# Properties predicted by machine learning for possibly hypothetical materials (not simulated directly)

Q: What does ML-r2SCAN give for AuMo on amorphous Al2O3 (remark: a learned potential made the glass)?
A: The unrelaxed work of separation is 0.9 J m⁻².

Q: What does ML-r2SCAN give for PdGa on amorphous Al2O3 (remark: a learned potential made the glass)?
A: The unrelaxed work of separation is 0.7 J m⁻².

Q: What does ML-r2SCAN give for Co/a-HfSiO4 (remark: a learned potential made the glass)?
A: The unrelaxed work of separation is 1.2 J m⁻².

Task: estimate the ML-r2SCAN result for crystalline In3Ir/a-ZrO2 (remark: a learned potential made the glass).
Answer: unrelaxed work of separation 0.6 J m⁻²

Task: estimate the ML-r2SCAN result for NiSn3/a-HfSiO4 (remark: a learned potential made the glass).
Answer: unrelaxed work of separation 0.2 J m⁻²

Q: What does ML-r2SCAN give for crystalline MoTaN2/a-SiO2 (remark: a learned potential made the glass)?
A: The unrelaxed work of separation is 0.7 J m⁻².

Q: What does ML-r2SCAN give for ZrTa/a-SiO2 (remark: a learned potential made the glass)?
A: The unrelaxed work of separation is 2.9 J m⁻².

Task: estimate the ML-r2SCAN result for Si3W on amorphous HfO2 (remark: a learned potential made the glass).
Answer: unrelaxed work of separation 1.7 J m⁻²

Q: What does ML-r2SCAN give for Sb3Os/a-ZrO2 (remark: a learned potential made the glass)?
A: The unrelaxed work of separation is 0.2 J m⁻².

Task: estimate the ML-r2SCAN result for crystalline Pt/a-SiO2 (remark: a learned potential made the glass).
Answer: unrelaxed work of separation 0.4 J m⁻²

Task: estimate the ML-r2SCAN result for crystalline V3Zr on amorphous HfO2 (remark: a learned potential made the glass).
Answer: unrelaxed work of separation 3.9 J m⁻²

Q: What does ML-r2SCAN give for crystalline Cr3W/a-Al2O3, interfacial oxygen 2 nm⁻² (remark: a learned potential made the glass)?
A: The unrelaxed work of separation is 2.3 J m⁻².

Q: What does ML-r2SCAN give for crystalline MoRu/a-SiO2 (remark: a learned potential made the glass)?
A: The unrelaxed work of separation is 1.5 J m⁻².

Task: estimate the ML-r2SCAN result for ReCr/a-ZrO2 (remark: a learned potential made the glass).
Answer: unrelaxed work of separation 3.2 J m⁻²

Q: What does ML-r2SCAN give for crystalline W3TaC4/a-Al2O3, interfacial oxygen 2 nm⁻² (remark: a learned potential made the glass)?
A: The unrelaxed work of separation is 2.5 J m⁻².

Task: estimate the ML-r2SCAN result for crystalline HfAlC2/a-Al2O3 (remark: a learned potential made the glass).
Answer: unrelaxed work of separation 2.9 J m⁻²

Q: What does ML-r2SCAN give for crystalline W3ZrN4 on amorphous ZrO2 (remark: a learned potential made the glass)?
A: The unrelaxed work of separation is 1.6 J m⁻².

Q: What does ML-r2SCAN give for Pt3Cu/a-HfO2 (remark: a learned potential made the glass)?
A: The unrelaxed work of separation is 1.7 J m⁻².

Q: What does ML-r2SCAN give for Sn3Cr/a-HfO2 (remark: a learned potential made the glass)?
A: The unrelaxed work of separation is 0.6 J m⁻².

Q: What does ML-r2SCAN give for crystalline RuTc on amorphous HfSiO4 with 2 O/nm² between them (remark: a learned potential made the glass)?
A: The unrelaxed work of separation is 1.1 J m⁻².

Q: What does ML-r2SCAN give for IrFe/a-ZrO2 (remark: a learned potential made the glass)?
A: The unrelaxed work of separation is 2.3 J m⁻².

Q: What does ML-r2SCAN give for AgTa/a-SiO2 (remark: a learned potential made the glass)?
A: The unrelaxed work of separation is 0.4 J m⁻².

Task: estimate the ML-r2SCAN result for AlMo/a-HfO2 (remark: a learned potential made the glass).
Answer: unrelaxed work of separation 2.1 J m⁻²

Q: What does ML-r2SCAN give for IrMg on amorphous Al2O3 with 2 O/nm² between them (remark: a learned potential made the glass)?
A: The unrelaxed work of separation is 2.8 J m⁻².